Estimated by a model fitted to DFT

Task: estimate the ML-estimated HSE06 result for the rhenium-barium pair (ReSi–BaSi) in alpha-quartz silicon(IV) oxide (No. 154).
Answer: E_bind (> 0 is attractive) for Ba_{Si}′′ + Re_{Si}× → (Ba_{Si}–Re_{Si})′′ 0.49 eV

Q: What does ML-HSE06 give for Li on Zr's site next to Sc on Zr's site in monoclinic ZrO2 (P21/c)?
A: The E_bind (> 0 is attractive) for neutral defects is 0.94 eV.

Task: estimate the ML-HSE06 result for the tantalum-selenium pair (TaHf–SeO) in monoclinic hafnium(IV) oxide (No. 14) (remark: shallow levels aren't counted).
Answer: (0/1+) level's depth below the conduction band minimum 1.31 eV

Task: estimate the surrogate HSE06 result for the fluorine-strontium pair (F_{i}–Sr_{C}) in 4H-carborundum (remark: shallow levels aren't counted).
Answer: (2-/1-) level relative to the valence band maximum 2.55 eV

Task: estimate the surrogate HSE06 result for the platinum-bromine pair (PtSi–BrSi) in elemental silicon.
Answer: E_bind (> 0 is attractive) for Br_{Si}•• + Pt_{Si}× → (Br_{Si}–Pt_{Si})•• 1.53 eV

Q: What does ML-estimated HSE06 give for Y on Ga's site next to interstitial Mn in wurtzite GaN (P63mc) (remark: shallow levels aren't counted)?
A: The (2+/3+) level relative to the valence band maximum is 0.62 eV.